| crystal | method | remark | ⟨CN_cation⟩ |
|---|---|---|---|
| amorphous Al66Mg12P12Ge10 oxide | ML-r2SCAN+rVV10 | a learned potential made the glass | 4.54 |
| amorphous Hf47Ni32Si21 oxide | ML-r2SCAN+rVV10 | a learned potential made the glass | 5.35 |
| a-Nb–Si–Ga–O (22.29 at.% Nb, 6.84 at.% Si, 0.59 at.% Ga and 70.28 at.% O) | ML-r2SCAN+rVV10 | a learned potential made the glass | 5.07 |
| a-Nb–Hf–O (26.6 at.% Nb, 2.3 at.% Hf and 71.1 at.% O) | ML-r2SCAN+rVV10 | a learned potential made the glass | 5.62 |
| a-Ta–Ba–Al–O (15.2 at.% Ta, 11.6 at.% Ba, 9.4 at.% Al and 63.8 at.% O) | ML-r2SCAN+rVV10 | a learned potential made the glass | 6.00 |
| a-Si–B–W–O–N (31 at.% Si, 5.1 at.% B, 3.1 at.% W, 24.3 at.% O and 36.5 at.% N) | ML-r2SCAN+rVV10 | a learned potential made the glass | 3.99 |
| a-Si–Ba–O–N (34.3 at.% Si, 1.4 at.% Ba, 52.7 at.% O and 11.6 at.% N) | ML-r2SCAN+rVV10 | a learned potential made the glass | 4.11 |
| amorphous Hf83Mo10Mg7 oxide | ML-r2SCAN+rVV10 | a learned potential made the glass | 6.21 |
| a-In–Zn–O (23.4 at.% In, 20.8 at.% Zn and 55.8 at.% O) | ML-r2SCAN+rVV10 | a learned potential made the glass | 4.92 |
| amorphous Te40Zr31Si29 oxide | ML-r2SCAN+rVV10 | a learned potential made the glass | 4.65 |
| amorphous B53Ti47 oxide | ML-r2SCAN+rVV10 | a learned potential made the glass | 4.21 |
| amorphous Ag47Si39Zn14 oxide | ML-r2SCAN+rVV10 | a learned potential made the glass | 4.61 |
| a-Si–Ta–O (26.2 at.% Si, 6.1 at.% Ta and 67.7 at.% O) | ML-r2SCAN+rVV10 | a learned potential made the glass | 4.22 |
| a-Al–Si–O–N (29.4 at.% Al, 12 at.% Si, 39.9 at.% O and 18.8 at.% N) | ML-r2SCAN+rVV10 | a learned potential made the glass | 4.27 |
| a-In–Ga–Sn–Ge–O (19.2 at.% In, 11.1 at.% Ga, 4.6 at.% Sn, 3.5 at.% Ge and 61.6 at.% O) | ML-r2SCAN+rVV10 | a learned potential made the glass | 5.30 |
| a-Ba–Al–O (32.6 at.% Ba, 14 at.% Al and 53.5 at.% O) | ML-r2SCAN+rVV10 | a learned potential made the glass | 5.56 |
| a-Bi–Zr–Ti–O (18.2 at.% Bi, 16 at.% Zr, 2.2 at.% Ti and 63.6 at.% O) | ML-r2SCAN+rVV10 | a learned potential made the glass | 5.76 |
| a-Bi–Nb–Ga–Al–O (18.2 at.% Bi, 8.8 at.% Nb, 6.6 at.% Ga, 2.9 at.% Al and 63.5 at.% O) | ML-r2SCAN+rVV10 | a learned potential made the glass | 5.22 |
| a-Bi–Pb–Ti–O (25.6 at.% Bi, 11.2 at.% Pb, 4.5 at.% Ti and 58.7 at.% O) | ML-r2SCAN+rVV10 | a learned potential made the glass | 4.70 |
| a-Zn–Al–O (33.1 at.% Zn, 13.5 at.% Al and 53.4 at.% O) | ML-r2SCAN+rVV10 | a learned potential made the glass | 4.15 |
| a-Si–Al–B–O (18.5 at.% Si, 10.5 at.% Al, 7.3 at.% B and 63.7 at.% O) | ML-r2SCAN+rVV10 | a learned potential made the glass | 3.85 |
| a-Zn–Mg–Ga–O (36.4 at.% Zn, 6.3 at.% Mg, 5.8 at.% Ga and 51.5 at.% O) | ML-r2SCAN+rVV10 | a learned potential made the glass | 4.16 |
| a-In–Ga–W–Nb–O (13.6 at.% In, 11.2 at.% Ga, 5.2 at.% W, 4.9 at.% Nb and 65.1 at.% O) | ML-r2SCAN+rVV10 | a learned potential made the glass | 5.24 |
| amorphous Si67B18Al15 oxynitride with 40% N | ML-r2SCAN+rVV10 | a learned potential made the glass | 3.81 |